potassium lead selenide (K2Pb2Se3) [#15] by ML-r²SCAN+rVV10 => bulk modulus 22.1 GPa
magnesium nickel antimonide (Mg3NiSb) [#160] by ML-r²SCAN+rVV10 => bulk modulus 60 GPa
Mn-Fe-Ag-Ru compound Mn3Fe5Ag2Ru10 [#225] by ML-r2SCAN => bulk modulus 216 GPa
Ni-Zn compound Ni3Zn [#139] by ML-r2SCAN => bulk modulus 192 GPa
Si3AgBiS2O14 [#148] by ML-r2SCAN => bulk modulus 78 GPa
potassium rubidium silver sulfide (KRbAg2S2) [#87] by ML-PBEsol => bulk modulus 21.9 GPa
zirconium molybdenum nitride (ZrMo2N4) [#71] by ML-r²SCAN+rVV10 => bulk modulus 280 GPa
scandium manganese nickel germanide (Sc3MnNi3Ge2) [#62] by ML-PBEsol => bulk modulus 131 GPa